Learned estimates of DFT results for real and hypothetical materials (not simulated directly)

compound & space group & theory & result \\
\hline
Y6Ga2Al & Immm & ML-DFT (r2SCAN) & highest plasma frequency 1.4 eV \\
ordered BaTe$_{0.25}$Se$_{0.75}$ & #139 & ML-r2SCAN+rVV10 shifted to the HSE06 gap & efficiency of an ideal solar cell 0.5 μm thick by direct absorption 7 % \\
CuO$_{32}$W$_{8}$Y$_{5}$ & #152 & ML-DFT (r2SCAN) & electron polaron binding 234 meV \\
ordered Hf$_{0.25}$Zr$_{0.75}$Mn & #123 & ML-DFT (r2SCAN) & largest spin moment within a sphere 3.6 μB \\
junction between GaSb$_{0.4375}$As$_{0.5625}$ and InP$_{0.9375}$As$_{0.0625}$ grown on GaAs(001) & - & ML-HSE06 + SOC & predicted second layer's gap 1.4 eV \\
GaBF4 & I-42m & ML-DFT (r2SCAN) & distance to the next conduction band 0.9 eV \\
ordered Al$_{0.5}$Ga$_{0.5}$Sb$_{0.5}$As$_{0.25}$P$_{0.25}$ & #122 & ML-r2SCAN+rVV10 and r2SCAN & size of hydrostatic d 0.1 pC/N \\
CuScTe$_{6}$ & #123 & ML-DFT (r2SCAN) & width of hyperbolic range 0.00 eV \\